Neural-network predictions for materials that may not exist (not simulated directly).

With ML-r2SCAN+rVV10 with HSE06 band edges, we obtain for Cl on S's site in AuPS4 (space group P-1) (remark: further charges may be stable) a donor level (+1/0) above Ev of 0.59 eV.